## Ac2TaNbO8 in I4/mmm
ML-r2SCAN meta-GGA results
atomic volume: 15.2 Å³/atom

## rhombohedral Sc4Ti7AlInTeN8 in R3m
ML-r2SCAN meta-GGA results
spectral reflectance R(λ) at 450 nm: 43.7 %

## Y2MgAl4Ga10Sn7 in Amm2
ML-r2SCAN meta-GGA results
imaginary part of the interband dielectric function at 1 eV: 93

## orthorhombic ZrAg32BiIr15S8O18 in Imm2
ML-r²SCANh results
predicted smallest direct gap: 0.88 eV

## triclinic Na6Zr6HF18 in P1
ML-r²SCAN and HSE06 results
highest infrared-active longitudinal optical mode frequency: 1100 1/cm

## Si3H2N2O3 in P21/c
ML-r²SCAN+rVV10 shifted to the HSE06 gap results
static electronic birefringence: 0.041

## tetragonal In7SnP2 in I4/mmm
ML-r2SCAN meta-GGA results
minimum plasma frequency: 4.33 eV

## orthorhombic TbWIn4 in Pbam
ML-r2SCAN meta-GGA results
imaginary part of the interband dielectric function at 0.75 eV: 35.8

## tetragonal Ba2U2Ta2Bi3S8 in I4/mmm
ML-r²SCAN+rVV10 results
formation energy per atom including spin-orbit coupling: -1.45 eV per atom

## P2O3 in C2
ML-r²SCAN+rVV10 results
ρ_calc: 2.47 g/cm^3

## monoclinic CaMg2Pt8 in C2/m
ML-r2SCAN meta-GGA results
formation energy per atom including spin-orbit coupling: -0.60 eV per atom

## trigonal Pd7Al13 in P-3m1
ML-r2SCAN meta-GGA results
energy of the lowest plasmon mode: 17.6 eV